Machine-learning estimates (not first-principles results)

Formula, Symmetry, Method, Volume [Å³ per atom]
orthorhombic Sn7Ga16TiMg8P32, Pmn21, ML-r2SCAN, 22.2
tetragonal BiPt2Se, P4/nmm, ML-r2SCAN, 21.7